A fitted model's guesses for known or invented materials.

With ML-r2SCAN meta-GGA, we obtain for MgBiLiF6 [P-31c] (remark: without LO-TO splitting) a maximum zone-center phonon frequency (no LO-TO splitting) of 534 cm⁻¹. With ML-r2SCAN meta-GGA, we obtain for TiTa4P31C32N [Pm-3m] a predicted band gap of 0.0 eV. With ML-r2SCAN meta-GGA, we obtain for InMn2Ti3 [P4/mmm] a Drude plasma frequency of 2.9 eV. With ML-r2SCAN meta-GGA, we obtain for NiGeO3 (0001) [R3c] a surface energy of 1.4 J m⁻².